Values estimated by a neural network (not simulated directly):

BaAgSb(0001) deposited on Y3Al5O12(110) by ML-r²SCAN+rVV10 with HSE06 band edges => valence offset (film less substrate) 4.49 eV
hexagonal MoS2(0001) deposited on Si(110) by ML-r²SCAN+rVV10 with HSE06 band edges => valence offset (film less substrate) -0.03 eV